Surrogate-model predictions

ML-r²SCAN+rVV10 gives R-3c InBO3(10-14) on Pca21 HfO2(100) a work of separation per unit area of 1.4 J/m^2. ML-r²SCAN+rVV10 predicts that orthorhombic NbB(111) with a trigonal Ta<sub>2</sub>C(0001) overlayer has a work of separation per unit area of 5.3 J/m^2. ML-r²SCAN+rVV10 predicts that hexagonal Ti<sub>2</sub>InN(0001) with a rhombohedral Sb(0001) overlayer has a work of separation per unit area of 2.1 J/m^2. ML-r²SCAN+rVV10 predicts that tetragonal WSi<sub>2</sub>(101) with a hexagonal VB<sub>2</sub>(10-11) overlayer has a work of separation per unit area of 2.8 J/m^2. ML-r²SCAN+rVV10 gives pyrite-type PtAs<sub>2</sub>(100) with a cubic Sr<sub>3</sub>SnO(100) overlayer (remark: this method failed a lab check: work of separation) a work of separation per unit area of 1.8 J/m^2. ML-r²SCAN+rVV10 predicts that rhombohedral Bi<sub>2</sub>Se<sub>3</sub>(0001) with a tetragonal CoSn<sub>2</sub>(100) overlayer (remark: this method failed a lab check: work of separation) has a work of separation per unit area of 0.4 J/m^2. ML-r²SCAN+rVV10 gives rhombohedral Al<sub>2</sub>O<sub>3</sub>(01-12) with an α-Th(110) overlayer (remark: this method failed a lab check: work of separation) a work of separation per unit area of 1.3 J/m^2. ML-r²SCAN+rVV10 gives cubic PbS(100) with a proustite Ag<sub>3</sub>AsS<sub>3</sub>(11-20) overlayer a work of separation per unit area of 0.5 J/m^2.